{"compound": "Cs5ClF4", "space_group": "C2/m", "system": "(201) surface", "method": "ML-r²SCAN", "E − E_VBM of occupied surface states [eV]": 0.194}
{"compound": "BaGa2B2O7(100) surface", "space_group": "Cmcm", "method": "ML-r²SCAN", "E − E_VBM of occupied surface states [eV]": 0.59}
{"compound": "Tl2GeS4(001) surface", "space_group": "Pnma", "method": "ML-r²SCAN", "E − E_VBM of occupied surface states [eV]": 0.136}
{"compound": "CuBSiSe4(110) surface", "space_group": "Imma", "method": "ML-r²SCAN", "E − E_VBM of occupied surface states [eV]": 0.191}
{"compound": "LuAl3(BO3)4", "space_group": "C2/c", "system": "(11-1) surface", "method": "ML-r²SCAN", "E − E_VBM of occupied surface states [eV]": 0.72}
{"compound": "Sr2HfZrSe2S4(100) surface", "space_group": "P21/m", "method": "ML-r²SCAN", "E − E_VBM of occupied surface states [eV]": 0.182}
{"compound": "Cu3V2O8", "space_group": "P-1", "system": "(12-2) surface", "method": "ML-r²SCAN", "E − E_VBM of occupied surface states [eV]": 0.182}
{"compound": "barium gallate (BaGa2O4)", "space_group": "P4122", "system": "(001) facet", "method": "ML-r²SCAN", "E − E_VBM of occupied surface states [eV]": 0.481}
{"compound": "Be5(AsO4)3F(211) surface", "space_group": "P-1", "method": "ML-r²SCAN", "E − E_VBM of occupied surface states [eV]": 0.96}
{"compound": "IrAsS(100) surface", "space_group": "Pbca", "method": "ML-r²SCAN", "E − E_VBM of occupied surface states [eV]": 0.492}
{"compound": "FrBa2VCr2F13(100) surface", "space_group": "C2", "method": "ML-r²SCAN+U", "E − E_VBM of occupied surface states [eV]": 0.347}
{"compound": "Ba2MgB6O12(0001) surface", "space_group": "R-3", "method": "ML-r²SCAN", "E − E_VBM of occupied surface states [eV]": 0.167}
{"compound": "Ni2O(SO4)", "space_group": "C2/m", "system": "(10-1) surface", "method": "ML-r²SCAN", "E − E_VBM of occupied surface states [eV]": 0.181}
{"compound": "gadolinium scandium oxide Gd3ScO6", "space_group": "R-3", "system": "(21-34) facet", "method": "ML-r²SCAN", "E − E_VBM of occupied surface states [eV]": 0.65}
{"compound": "gadolinium sesquioxide (Gd2O3)", "space_group": "P-3m1", "system": "(10-11) facet", "method": "ML-r²SCAN", "E − E_VBM of occupied surface states [eV]": 0.201}
{"compound": "calcium yttrium fluoride CaY2F8", "space_group": "C2/m", "system": "(40-1) facet", "method": "ML-r²SCAN", "E − E_VBM of occupied surface states [eV]": 0.415}
{"compound": "radium indium oxide Ra2In2O5", "space_group": "R3m", "system": "(11-20) facet", "method": "ML-r²SCAN", "E − E_VBM of occupied surface states [eV]": 0.187}
{"compound": "Gd2AlIn2RhO7", "space_group": "R-3", "system": "(0001) surface", "method": "ML-r²SCAN", "E − E_VBM of occupied surface states [eV]": 0.194}
{"compound": "strontium chromate(VI) (SrCrO4)", "space_group": "Pnma", "system": "(001) facet", "method": "ML-r²SCAN", "E − E_VBM of occupied surface states [eV]": 0.216}
{"compound": "Co4SiO8", "space_group": "C2/m", "system": "(20-1) surface", "method": "ML-r²SCAN", "E − E_VBM of occupied surface states [eV]": 0.500}
{"compound": "calcium lanthanum ruthenium oxide Ca2LaRuO6", "space_group": "R-3", "system": "(11-20) facet", "method": "ML-r²SCAN", "E − E_VBM of occupied surface states [eV]": 0.285}
{"compound": "rubidium iron chloride Rb3FeCl5", "space_group": "I4/mcm", "system": "(110) facet", "method": "ML-r²SCAN+U+rVV10", "E − E_VBM of occupied surface states [eV]": 0.257}
{"compound": "SrMgSbBr(100) surface", "space_group": "P4/nmm", "method": "ML-r²SCAN", "E − E_VBM of occupied surface states [eV]": 0.186}
{"compound": "rubidium strontium fluoride (RbSrF3)", "space_group": "Pmm2", "system": "(111) facet", "method": "ML-r²SCAN", "E − E_VBM of occupied surface states [eV]": 0.473}
{"compound": "CsGdS2", "space_group": "R-3m", "system": "(10-11) surface", "method": "ML-r²SCAN+rVV10", "E − E_VBM of occupied surface states [eV]": 0.160}
{"compound": "Ca2Pd(PO4)2(11-1) surface", "space_group": "C2/m", "method": "ML-r²SCAN", "E − E_VBM of occupied surface states [eV]": 0.360}
{"compound": "Sr6FeMn(BO3)6(3-10) surface", "space_group": "P-1", "method": "ML-r²SCAN+U", "E − E_VBM of occupied surface states [eV]": 0.510}
{"compound": "CsOCCl", "space_group": "P21/m", "system": "(001) surface", "method": "ML-r²SCAN+rVV10", "E − E_VBM of occupied surface states [eV]": 0.132}
{"compound": "radium indium oxide Ra4In6O13", "space_group": "Iba2", "system": "(130) facet", "method": "ML-r²SCAN", "E − E_VBM of occupied surface states [eV]": 0.219}
{"compound": "AlN2F3(10-4) surface", "space_group": "P21/m", "method": "ML-r²SCAN+rVV10", "E − E_VBM of occupied surface states [eV]": 0.65}
{"compound": "iron tribromide (FeBr3)", "space_group": "Cmcm", "system": "(110) facet", "method": "ML-r²SCAN", "E − E_VBM of occupied surface states [eV]": 0.154}
{"compound": "Ca2LaTlTe5", "space_group": "Cmc21", "system": "(110) surface", "method": "ML-r²SCAN+rVV10", "E − E_VBM of occupied surface states [eV]": 0.210}